Compound, Theory, Remark, Result
interface of β-Al1.25In0.5Ga0.25O3 with β-Al0.5In0.25Ga1.25O3 grown on β-Ga2O3(010), an ML model of a dielectric-dependent hybrid+SOC, this method failed a lab check, valence-band offset (β-Al1.25In0.5Ga0.25O3 minus β-Al0.5In0.25Ga1.25O3) -0.24 eV
interface of β-Ga0.75Al1.25O3 with β-Y2O3 grown on β-Al0.5Ga1.5O3(−201), an ML model of a dielectric-dependent hybrid+SOC, this method failed a lab check, valence-band offset (β-Al1.25Ga0.75O3 minus β-Y2O3) -0.40 eV
interface of β-In0.25Al0.75GaO3 with β-Ga0.5Al1.5O3 grown on β-In0.25Ga1.75O3(001), an ML model of a dielectric-dependent hybrid+SOC, this method failed a lab check, valence-band offset (β-Al0.75In0.25GaO3 minus β-Al1.5Ga0.5O3) 0.24 eV
interface of LaIn0.75Al0.25O3 with AgNbO3 grown on KNbO3(001), an ML model of a dielectric-dependent hybrid+SOC, this method failed a lab check, valence-band offset (LaAl0.25In0.75O3 minus AgNbO3) -0.64 eV
interface of PbTiO3 with PbSnO3 grown on NdGaO3(001), an ML model of a dielectric-dependent hybrid+SOC, this method failed a lab check, valence-band offset (PbTiO3 minus PbSnO3) 0.62 eV
β-Al1.5Ga0.5O3/β-In0.25Ga1.75O3 on β-Al0.25In0.25Ga1.5O3(−201), an ML model of a dielectric-dependent hybrid+SOC, this method failed a lab check, valence-band offset (β-Al1.5Ga0.5O3 minus β-In0.25Ga1.75O3) -0.43 eV
interface of Ba0.5Sr0.5Hf0.25Sn0.75O3 with PbGe0.5Zr0.5O3 grown on KTaO3(001), an ML model of a dielectric-dependent hybrid+SOC, this method failed a lab check, valence-band offset (Ba0.5Sr0.5Hf0.25Sn0.75O3 minus PbZr0.5Ge0.5O3) -1.39 eV
interface of BiAlO3 with Sr0.5Ca0.5Sn0.25Ti0.75O3 grown on K0.5Ag0.5TaO3(001), an ML model of a dielectric-dependent hybrid+SOC, this method failed a lab check, valence-band offset (BiAlO3 minus Sr0.5Ca0.5Sn0.25Ti0.75O3) 0.71 eV
interface of Pb0.5Ba0.5ZrO3 with SrTi0.5Sn0.5O3 grown on BaTiO3(001), an ML model of a dielectric-dependent hybrid+SOC, this method failed a lab check, valence-band offset (Ba0.5Pb0.5ZrO3 minus SrSn0.5Ti0.5O3) 0.96 eV
interface of β-Ga1.5In0.5O3 with β-Al1.5In0.25Ga0.25O3 grown on β-Ga2O3(−201), an ML model of a dielectric-dependent hybrid+SOC, this method failed a lab check, valence-band offset (β-In0.5Ga1.5O3 minus β-Al1.5In0.25Ga0.25O3) 0.54 eV
interface of β-Ga0.5Al1.5O3 with β-Ga1.25Al0.75O3 grown on β-Al0.5Ga1.5O3(010), an ML model of a dielectric-dependent hybrid+SOC, this method failed a lab check, valence-band offset (β-Al1.5Ga0.5O3 minus β-Al0.75Ga1.25O3) -0.16 eV
interface of β-Ga1.25Al0.75O3 with β-Ga0.75Al1.25O3 grown on β-Ga2O3(001), an ML model of a dielectric-dependent hybrid+SOC, this method failed a lab check, valence-band offset (β-Al0.75Ga1.25O3 minus β-Al1.25Ga0.75O3) 0.14 eV
interface of CaTiO3 with BaTi0.75Zr0.25O3 grown on K0.5Na0.5TaO3(001), an ML model of a dielectric-dependent hybrid+SOC, this method failed a lab check, valence-band offset (CaTiO3 minus BaZr0.25Ti0.75O3) 0.07 eV
interface of β-Ga1.75In0.25O3 with β-Al1.25In0.5Ga0.25O3 grown on β-Al0.75In0.25GaO3(001), an ML model of a dielectric-dependent hybrid+SOC, this method failed a lab check, valence-band offset (β-In0.25Ga1.75O3 minus β-Al1.25In0.5Ga0.25O3) 0.13 eV
interface of PbTiO3 with LaLu0.25Al0.75O3 grown on SrTiO3(001), an ML model of a dielectric-dependent hybrid+SOC, this method failed a lab check, valence-band offset (PbTiO3 minus LaAl0.75Lu0.25O3) 0.96 eV
interface of LaAlO3 with LaIn0.25Al0.75O3 grown on Ba0.5Pb0.5Hf0.25Sn0.75O3(001), an ML model of a dielectric-dependent hybrid+SOC, this method failed a lab check, valence-band offset (LaAlO3 minus LaAl0.75In0.25O3) 0.17 eV
β-Ga2O3/β-Al0.25In0.5Ga1.25O3 on β-Ga2O3(001), an ML model of a dielectric-dependent hybrid+SOC, this method failed a lab check, valence-band offset (β-Ga2O3 minus β-Al0.25In0.5Ga1.25O3) -0.19 eV
interface of KNb0.25Ta0.75O3 with Ba0.5Pb0.5Hf0.25Ge0.75O3 grown on BaTiO3(001), an ML model of a dielectric-dependent hybrid+SOC, this method failed a lab check, valence-band offset (KTa0.75Nb0.25O3 minus Ba0.5Pb0.5Hf0.25Ge0.75O3) -0.60 eV
SrHf0.75Sn0.25O3/BiScO3 on BaSnO3(001), an ML model of a dielectric-dependent hybrid+SOC, this method failed a lab check, valence-band offset (SrHf0.75Sn0.25O3 minus BiScO3) -1.21 eV
interface of YScO3 with SrZrO3 grown on KTa0.75Sb0.25O3(001), an ML model of a dielectric-dependent hybrid+SOC, this method failed a lab check, valence-band offset (YScO3 minus SrZrO3) 0.57 eV
interface of Ca0.5Pb0.5Zr0.5Sn0.5O3 with Pb0.5Ba0.5TiO3 grown on Ba0.5Pb0.5ZrO3(001), an ML model of a dielectric-dependent hybrid+SOC, this method failed a lab check, valence-band offset (Ca0.5Pb0.5Zr0.5Sn0.5O3 minus Ba0.5Pb0.5TiO3) -0.05 eV
interface of NaNbO3 with PbHfO3 grown on SrTiO3(001), an ML model of a dielectric-dependent hybrid+SOC, this method failed a lab check, valence-band offset (NaNbO3 minus PbHfO3) -0.95 eV
interface of KNbO3 with SrHfO3 grown on NdScO3(001), an ML model of a dielectric-dependent hybrid+SOC, this method failed a lab check, valence-band offset (KNbO3 minus SrHfO3) 0.52 eV
SrHfO3/BaZr0.5Ti0.5O3 on LaScO3(001), an ML model of a dielectric-dependent hybrid+SOC, this method failed a lab check, valence-band offset (SrHfO3 minus BaZr0.5Ti0.5O3) -0.43 eV
SrSnO3/SrZr0.25Sn0.75O3 on SrTiO3(001), an ML model of a dielectric-dependent hybrid+SOC, this method failed a lab check, valence-band offset (SrSnO3 minus SrZr0.25Sn0.75O3) -0.02 eV
interface of AgTaO3 with PbSnO3 grown on PbSn0.5Ti0.5O3(001), an ML model of a dielectric-dependent hybrid+SOC, this method failed a lab check, valence-band offset (AgTaO3 minus PbSnO3) 0.02 eV
interface of PbTiO3 with CaZrO3 grown on LaScO3(001), an ML model of a dielectric-dependent hybrid+SOC, this method failed a lab check, valence-band offset (PbTiO3 minus CaZrO3) 1.54 eV
interface of CaZrO3 with LaAlO3 grown on PbSnO3(001), an ML model of a dielectric-dependent hybrid+SOC, this method failed a lab check, valence-band offset (CaZrO3 minus LaAlO3) -0.57 eV
interface of Ba0.5Ca0.5Zr0.5Hf0.5O3 with PbTiO3 grown on SrZr0.75Sn0.25O3(001), an ML model of a dielectric-dependent hybrid+SOC, this method failed a lab check, valence-band offset (Ba0.5Ca0.5Zr0.5Hf0.5O3 minus PbTiO3) -1.53 eV
BaHf0.75Ti0.25O3/PbTi0.5Ge0.5O3 on BiScO3(001), an ML model of a dielectric-dependent hybrid+SOC, this method failed a lab check, valence-band offset (BaHf0.75Ti0.25O3 minus PbTi0.5Ge0.5O3) -1.18 eV
interface of AgNb0.25Ta0.75O3 with PbSnO3 grown on KNbO3(001), an ML model of a dielectric-dependent hybrid+SOC, this method failed a lab check, valence-band offset (AgTa0.75Nb0.25O3 minus PbSnO3) 0.12 eV
K0.5Na0.5TaO3/Sr0.5Pb0.5Zr0.25Sn0.75O3 on LaScO3(001), an ML model of a dielectric-dependent hybrid+SOC, this method failed a lab check, valence-band offset (K0.5Na0.5TaO3 minus Sr0.5Pb0.5Zr0.25Sn0.75O3) -0.57 eV